# Surrogate-model predictions for known or invented materials

TaMg2Na3O6 (space group Fddd, no. 70)
functional: ML-r2SCAN shifted to the HSE06 gap
refractive index extrapolated to infinite wavelength: 1.8

HfMo2 (100)/BaMoO4 (001) interface
functional: ML-r2SCAN+rVV10
dipole-induced potential shift at the interface: 0.4 eV

RhBiS (space group P21/c, no. 14)
functional: ML-r2SCAN + SOC
energy separation of the spin-split valence bands: 0.0 meV

Sr2EuReO6 (space group Fm-3m), (110) surface
functional: ML-r2SCAN
directionally averaged tensile surface stress: 0.6 N/m